Values estimated by a neural network for materials that may not exist (not calculations):

Compound	Method	Result
F-43m TiCoSb(110) on P21/c TaON(11-1)	ML-r2SCAN+rVV10 with HSE06 band edges	conduction band offset E$_{c}$(TiCoSb) − E$_{c}$(TaON) 0.16 eV
SiC(110) (F$\bar{4}$3m) on CaTe(100) (Fm$\bar{3}$m)	ML-r2SCAN+rVV10 with HSE06 band edges	conduction band offset E$_{c}$(SiC) − E$_{c}$(CaTe) -0.55 eV
RbLuSe$_{2}$(11$\bar{2}$0) (R$\bar{3}$m) on AlTaO$_{4}$(001) (Pbcn)	ML-r2SCAN+rVV10 with HSE06 band edges	conduction band offset E$_{c}$(RbLuSe$_{2}$) − E$_{c}$(AlTaO$_{4}$) 0.76 eV
Bi$_{2}$Se$_{3}$(0001) (R$\bar{3}$m) on K$_{2}$Pt(111) (Fm$\bar{3}$m)	ML-r2SCAN+rVV10 with HSE06 band edges	conduction band offset E$_{c}$(Bi$_{2}$Se$_{3}$) − E$_{c}$(K$_{2}$Pt) -2.54 eV